Surrogate-model predictions

[estimated HSE06] monoclinic HfO2 (P21/c), single H interstitial and Ti occupying one Hf site side by side: binding energy for Ti_Hf(-2) + H_i(-1) → Ti_Hf–H_i(-3) = -0.36 eV
[estimated r2SCAN] GaP (F-43m), vacancy-assisted C on P sites (with V_P) with charge +2, zinc-blende: migration barrier = 2.37 eV
[surrogate HSE06] molybdenite (MoS2) (P63/mmc), Fe on Mo's site next to Ti on Mo's site: binding energy for all-neutral constituents = -0.02 eV
[ML-predicted r2SCAN] 3C-SiC, interstitially diffusing Ta [0]: rate-limiting migration barrier = 1.64 eV
[estimated HSE06] α-quartz SiO2 (P3221), interstitial Cr paired with a N interstitial: binding energy of the +3 complex = -1.57 eV
[ML-predicted HSE06] beta-Ga2O3 (C2/m), carbon at an oxygen site paired with molybdenum replacing a gallium atom: pair binding energy (C_O(0) + Mo_Ga(+2) → C_O–Mo_Ga(+2)) = 0.69 eV
[surrogate HSE06] wurtzite AlN, Lu on Al's site next to a vacancy of Al: binding energy of the neutral pair = 0.24 eV
[surrogate HSE06] diamond, one S atom in place of a host C atom next to F at an interstitial site: binding energy in the neutral charge state = 5.6 eV
[surrogate HSE06] zinc-blende GaAs, Ga occupying one As site adjacent to Ca on the Ga sublattice (remark: shallow levels aren't counted): transition level for -1/-2 relative to the VBM = 1.08 eV
[ML-predicted HSE06] α-Al2O3 (R-3c), vacancy of Al next to interstitial Co (remark: shallow levels aren't counted): (+1/0) level measured from the valence band maximum = 1.47 eV
[estimated r2SCAN] ZrO2 (P21/c), 0 state of the interstitial W atom, monoclinic: migration barrier = 2.74 eV
[surrogate HSE06] wurtzite GaN (P63mc), complex of Sn substituting for Ga and a Li atom at an interstitial site: charge-conserving binding energy for Sn_Ga(+1) + Li_i(+1) → Sn_Ga–Li_i(+2) = -0.45 eV
[ML-estimated HSE06] β-Si3N4, Na at a Si site paired with a Zr_Si substitution (remark: shallow levels aren't counted): position of the -1/-2 level above the VBM = 2.27 eV
[ML-HSE06] rutile TiO2, Na_Ti-C_i pair: stabilization energy of the pair in Na_Ti(-3) + C_i(+2) → Na_Ti–C_i(-1) = 0.78 eV
[estimated HSE06] rhombohedral LaAlO3 (R-3c), nearest-neighbor pair of a missing oxygen atom and iron in place of one lanthanum atom: energy lowering upon pairing, Fe_La(-1) + v_O(+2) → Fe_La–v_O(+1) = 0.92 eV
[surrogate HSE06] zinc-blende SiGe (F-43m), La-on-Si substitution next to an interstitial Ni atom, an ordered alloy: energy lowering upon pairing, La_Si(0) + Ni_i(0) → La_Si–Ni_i(0) = 0.52 eV
[ML-HSE06] wurtzite ZnO (P63mc), N_O-Cl_i complex: neutral-state association energy = 2.27 eV
[ML-estimated HSE06] orthorhombic Si2N2O, complex of a Cd_Si substitution and Sr at a Si site: complex binding energy with E_F at the valence band's top = 0.98 eV
[estimated r2SCAN] fluorite CaF2, interstitial S atom carrying total charge 0: migration enthalpy = 0.64 eV
[estimated HSE06] HfZrO4 (Pc), Ta on the Hf site beside Ta at a Hf site, an ordered alloy (remark: shallow levels aren't counted): -1/-2 charge-state transition energy above the VBM = 5.06 eV
[surrogate HSE06] silicon, Ge_Si-Pd_Si complex (remark: shallow levels aren't counted): ε(0/-1) referenced to the valence band edge = 0.94 eV
[surrogate HSE06] bixbyite In2O3 (Ia-3), Ge on In's site next to K on In's site (remark: shallow levels aren't counted): +2/+1 level, VBM-referenced = 0.2 eV
[ML-predicted HSE06] cubic InP (F-43m), complex of a La atom occupying an In site and a missing In atom (remark: shallow levels aren't counted): ε(0/-1) referenced to the valence band edge = 0.7 eV
[estimated HSE06] germanium, vacant Ge site paired with a Be atom at an interstitial site: neutral binding energy = 2.59 eV